Compound & Method & Remark & Mass per unit volume [g/cm^3] \\
\hline
amorphous Ta85Sr15 oxide & ML-r2SCAN+rVV10 & a learned potential made the glass & 7.25 \\
amorphous Ti64Al36 oxide & ML-r2SCAN+rVV10 & a learned potential made the glass & 3.70 \\
melt-quenched amorphous Sc$_{33}$Te$_{67}$ (at.%) & ML-r2SCAN+rVV10 & a learned potential made the glass & 4.96 \\
melt-quenched amorphous Ag$_{58}$Sn$_{28}$Te$_{14}$ (at.%) & ML-r2SCAN+rVV10 & a learned potential made the glass & 7.90 \\
amorphous W63Hf37 oxide & ML-r2SCAN+rVV10 & a learned potential made the glass & 6.34 \\
amorphous Zr38Ti27Hf19Al16 oxide & ML-r2SCAN+rVV10 & a learned potential made the glass & 5.62 \\
amorphous W52Ba28Te16Zr4 oxide & ML-r2SCAN+rVV10 & a learned potential made the glass & 5.85 \\
amorphous Al58B38W4 & ML-DFT (r2SCAN) & a learned potential made the glass & 3.93 \\
melt-quenched amorphous Si$_{0.94}$Al$_{0.06}$O$_{1.53}$N$_{0.29}$ & ML-r2SCAN+rVV10 & a learned potential made the glass & 2.40 \\
amorphous Ta90Au10 oxide & ML-r2SCAN+rVV10 & a learned potential made the glass & 7.66 \\
melt-quenched amorphous (Bi$_{2}$O$_{3}$)$_{0.6}$(Nb$_{2}$O$_{5}$)$_{0.4}$ & ML-r2SCAN+rVV10 & a learned potential made the glass & 6.99 \\
melt-quenched amorphous (Al$_{2}$O$_{3}$)$_{0.429}$(SiO$_{2}$)$_{0.571}$ & ML-r2SCAN+rVV10 & a learned potential made the glass & 2.73 \\
amorphous Nb62Ni38 oxide & ML-r2SCAN+rVV10 & a learned potential made the glass & 4.70 \\
melt-quenched amorphous SiO$_{2}$–P$_{2}$O$_{5}$–ZnO (94.4 mol% SiO$_{2}$, 2.6 mol% P$_{2}$O$_{5}$, 3.1 mol% ZnO) & ML-r2SCAN+rVV10 & a learned potential made the glass & 2.28 \\
melt-quenched amorphous (La$_{2}$O$_{3}$)$_{0.46}$(TiO$_{2}$)$_{0.394}$(ZrO$_{2}$)$_{0.146}$ & ML-r2SCAN+rVV10 & a learned potential made the glass & 5.69 \\
amorphous Ge37S35Te28 & ML-r2SCAN+rVV10 & a learned potential made the glass & 4.17 \\